Surrogate-model predictions for materials that may not exist

| formula | symmetry | theory | hole mass [m_e] |
|---|---|---|---|
| Ba8TiSnIr2O16 | P-1 | ML-DFT (r2SCAN) | 6.2 |
| TlCdNiCl6 | C2 | ML-r2SCAN+U+rVV10 | 2.14 |